Estimated by a model fitted to DFT

compound, functional, remark, work of interfacial separation per unit area [J/m²]
Be(0001)/VC(001) interface, ML-predicted r2SCAN+rVV10, "this method has passed no lab check, and failed one on pairs that react", 2.6